Ni3Rh7Au2 in R-3m was studied in ML-r2SCAN, where its ρ·λ equals 8 ×10⁻¹⁶ Ω m².
Within ML-r2SCAN, Hf9Al9Ge2IrAu6 in P-62m is found to have a ρ·λ of 30 ×10⁻¹⁶ Ω m².
La2Rh3Ir2Ni4 in Fmmm was studied in ML-r2SCAN, where its ρ·λ equals 13 ×10⁻¹⁶ Ω m².
Pd3Fe in P4/nmm was studied in ML-r2SCAN, where its ρ·λ equals 9 ×10⁻¹⁶ Ω m².